hexagonal SrAg5(11-21)/monoclinic GeS2(001) stack by ML-r2SCAN+rVV10 with HSE06 band edges (remark: this method failed a lab check) -> electron barrier 0.98 eV